Source of all values: a machine-learned model estimating the named method's output, not calculations or measurements. Some random noise has been added.

We report the ML-estimated r²SCAN dopant segregation energy (best interface site relative to the semiconductor interior, negative if the interface is preferred) for an interstitial S atom sitting between the Pt7Cu film and the Si(110) surface (remark: an idealized interface) as -2.3 eV.
For Br on O's site next to interstitial B in monoclinic HfO2 (P21/c), ML-estimated HSE gives the pair binding energy (neutral pair from neutral constituents, energy released on pairing) as -1.0 eV.
In the case of the Au(111)/YOF(0001) junction incorporating an amount of B equivalent to 0.29 ML (remark: not checked against measurements), the interfacial work of separation from ML-estimated r²SCAN is 0.3 J m-2.
Next is As on Al's site next to Mn on La's site in rhombohedral LaAlO3 (R-3c), where ML-estimated HSE puts the pair binding energy (neutral pair from neutral constituents, positive means attraction) at 1.6 eV.
Method: ML-estimated HSE; property: pair binding energy (positive = bound) for neutral defects; structure: N on S's site next to interstitial B in 2H-MoS2 (P63/mmc); value: about 2.7 eV.
If you need the association energy (positive means attraction) for neutral defects for a sodium substitutional next to an antimony substitutional (Na_{Si}–Sb_{Si}) in Si, ML-estimated HSE gives about 1.8 eV.
We consider the (Fe_Ge + Ga_Ge) complex in Ge, for which the ML-estimated HSE binding energy (positive means attraction) for neutral defects is about 0.47 eV.
The binding energy (positive if they attract) (between neutral defects) for Li at an interstitial site adjacent to a B substitutional in diamond-cubic germanium (Fd-3m), according to ML-estimated HSE, is about 0.9 eV.
[ML-estimated HSE] The binding energy of the complex (positive = bound) for neutral defects for a complex of a Ti interstitial defect and a substitutional Cr dopant (Ti(i)–Cr(Ge)) in α-Ge is 2.3 eV.
If ML-estimated r²SCAN+rVV10 is used for ScPO4(100) coated with In(101), with O impurities at 6.1e14 cm⁻² at the boundary (remark: this method failed a lab check: a work of adhesion's change between two substrates), the resulting work of separation is about 0.53 J m-2.
For the (As_{Ga} + V_{Ga}) complex in beta-gallium sesquioxide (No. 12), we find the ML-estimated HSE binding energy (positive if they attract) (between neutral defects) to be 5.3 eV.
Evaluating the cumulative binding energy for a vacancy decorated with two Te and one Zn on adjacent substitutional sites in Si (remark: all defects neutral) with ML-estimated HSE gives 7.74 eV.
Question: For Pd at an interstitial site next to vanadium at an interstitial site in Si-I, what is the binding energy Eb for neutral defects (energy cost of separating the pair) in ML-estimated HSE? Answer: 1.2 eV.
In ML-estimated r²SCAN, the segregation energy (dopant energy at the best interface site minus that inside the semiconductor) associated with the YB2/Ge(001) interface with substitutional C (remark: an idealized interface) is -0.8 eV.
With ML-estimated r²SCAN+rVV10, the relaxed work of adhesion for the Ag(001)/Ru-terminated RuSi(111) boundary decorated with 10.2 Mg atoms per square nanometre (remark: this method has passed no lab check, and failed one on pairs that react) is 2.2 J m-2.
The ML-estimated r²SCAN+rVV10 value of the separation energy per unit area (after relaxation, impurity kept on the side that minimizes the energy) for the In(101)/Si2N2O(010) stack with C at an areal density of 3.5 nm^-2 between the layers (remark: this method failed its lab check) is 1.5 J m-2.
Our ML-estimated r²SCAN estimate of the segregation energy (best interface site versus semiconductor bulk, negative values favour pile-up) for a single Li interstitial in the interfacial region of Nb3Au/SiGe(001) (remark: an idealized interface) is -0.5 eV.
